ML estimates for possibly hypothetical materials:

Compound, Functional, Remark, Result
amorphous Si27.8Ti6.1O62.8N3.3, an ML model of a learned potential, -, density 2.4 g/cm³
Cd0.5Mg0.5Se/In0.6875Al0.3125As0.375P0.625 on InP(001), ML-HSE06 + spin-orbit coupling, this method failed a lab check, hole barrier from the first layer into the second -0.9 eV